# ML estimates for materials that may not exist (not calculations)

crystal	symmetry	case	method	result
orthorhombic RaSrMgP₂	Cmc2₁, no. 36	temperature: 300	ML-r²SCAN	Tr(κL)/3 of the isotopically pure material at 300 K (BTE, r2SCAN functional) 2.29 W/m·K
hexagonal NaVI₃	P6₃/mmc, no. 194	300 K	ML-r2SCAN+U+rVV10	lattice contribution to thermal conductivity in the isotopically pure limit 1.02 W/m·K
triclinic YMnSiO₅	P1̄, no. 2	300 K	ML-r2SCAN+U	lattice contribution to thermal conductivity in the isotopically pure limit 4.2 W/m·K
rhombohedral Sr₃YScS₆	R3̄c, no. 167	300 K	ML-r2SCAN+rVV10	lattice contribution to thermal conductivity in the isotopically pure limit 2.33 W/m·K
rhombohedral Fr₂NaAl₃F₁₂	R3̄m, no. 166	300 K	ML-r2SCAN+rVV10	lattice contribution to thermal conductivity in the isotopically pure limit 1.87 W/m·K
tetragonal CdAl₂Se₄	I4̄, no. 82	300 K	ML-r²SCAN	lattice contribution to thermal conductivity in the isotopically pure limit 5.0 W/m·K
rhombohedral Ba₇Sn(BO₃)₆	R3̄, no. 148	300 K	ML-r²SCAN	lattice contribution to thermal conductivity in the isotopically pure limit 1.16 W/m·K
orthorhombic CaHg₂Se₃	Imm2, no. 44	-	ML-r2SCAN+rVV10	Tr(κL)/3 of the isotopically pure material at 300 K (BTE, r2SCAN functional) 0.43 W/m·K
BaLa2F8	C2/m	at 300 K	ML-r²SCAN	lattice contribution to thermal conductivity in the isotopically pure limit 1.95 W/m·K
MgAl3FeSe5S2	I-4	-	ML-r2SCAN+rVV10	Tr(κL)/3 of the isotopically pure material at 300 K (BTE, r2SCAN functional) 7.1 W/m·K
orthorhombic Ba₂BiInSe₅	Cmc2₁, no. 36	300 K	ML-r2SCAN+rVV10	lattice contribution to thermal conductivity in the isotopically pure limit 1.22 W/m·K
Cu2Fe2SeTe3	C2	at 300 K	ML-r²SCAN	lattice contribution to thermal conductivity in the isotopically pure limit 5.6 W/m·K
triclinic C₃₂H₂₈MnO₁₀	P1̄, no. 2	temperature: 300	ML-r²SCAN	Tr(κL)/3 of the isotopically pure material at 300 K (BTE, r2SCAN functional) 1.96 W/m·K
K4Ru2OCl10	I4/mmm	at 300 K	ML-r2SCAN+rVV10	lattice contribution to thermal conductivity in the isotopically pure limit 0.66 W/m·K
monoclinic CsTbMnBeSe₄	C2/m, no. 12	-	ML-r²SCAN	Tr(κL)/3 of the isotopically pure material at 300 K (BTE, r2SCAN functional) 1.24 W/m·K
PbSn2O6	P3	-	ML-r²SCAN	Tr(κL)/3 of the isotopically pure material at 300 K (BTE, r2SCAN functional) 12.7 W/m·K
triclinic Sb₂O₃(SO₄)₂	P1̄, no. 2	300 K	ML-r²SCAN	lattice contribution to thermal conductivity in the isotopically pure limit 2.09 W/m·K
orthorhombic Rb₄Ga₄O₁₁	Cmmm, no. 65	300 K	ML-r2SCAN+U	lattice contribution to thermal conductivity in the isotopically pure limit 1.21 W/m·K
AgZn2InS4	I-42m	-	ML-r²SCAN	Tr(κL)/3 of the isotopically pure material at 300 K (BTE, r2SCAN functional) 4.0 W/m·K
rhombohedral NaLa₃CdO₆	R3̄c, no. 167	300 K	ML-r²SCAN	lattice contribution to thermal conductivity in the isotopically pure limit 3.6 W/m·K
cubic Na₃AlN₂	Ia3̄, no. 206	300 K	ML-r²SCAN	lattice contribution to thermal conductivity in the isotopically pure limit 6.0 W/m·K
monoclinic Cs₃YBiSb	C2/m, no. 12	300 K	ML-r²SCAN	lattice contribution to thermal conductivity in the isotopically pure limit 0.35 W/m·K
PtSn3S8	Cmmm	temperature: 300	ML-r²SCAN	Tr(κL)/3 of the isotopically pure material at 300 K (BTE, r2SCAN functional) 15.9 W/m·K
tetragonal BaTe₃	P4̄2₁m, no. 113	-	ML-r²SCAN	Tr(κL)/3 of the isotopically pure material at 300 K (BTE, r2SCAN functional) 0.71 W/m·K
Ag2InAlTe4	I-4	temperature: 300	ML-r²SCAN	Tr(κL)/3 of the isotopically pure material at 300 K (BTE, r2SCAN functional) 1.59 W/m·K
triclinic Ba(HSeO₃)₂·H₂O	P1̄, no. 2	300 K	ML-r²SCAN	lattice contribution to thermal conductivity in the isotopically pure limit 1.23 W/m·K
Sm9MoW2Cl9O18	P21	temperature: 300	ML-r²SCAN	Tr(κL)/3 of the isotopically pure material at 300 K (BTE, r2SCAN functional) 1.47 W/m·K
Na2PoAs4Ru	P21/c	-	ML-r2SCAN+rVV10	Tr(κL)/3 of the isotopically pure material at 300 K (BTE, r2SCAN functional) 1.43 W/m·K
rhombohedral Ba₃GaN₃	R3m, no. 160	300 K	ML-r²SCAN	lattice contribution to thermal conductivity in the isotopically pure limit 1.55 W/m·K
orthorhombic Ba₄Sn₃O₁₀	Cmce, no. 64	-	ML-r²SCAN	Tr(κL)/3 of the isotopically pure material at 300 K (BTE, r2SCAN functional) 1.41 W/m·K
triclinic YGeAsO₆	P1, no. 1	temperature: 300	ML-r²SCAN	Tr(κL)/3 of the isotopically pure material at 300 K (BTE, r2SCAN functional) 9.9 W/m·K
tetragonal Ag₂OF₂	I4̄m2, no. 119	300 K	ML-r²SCAN	lattice contribution to thermal conductivity in the isotopically pure limit 1.63 W/m·K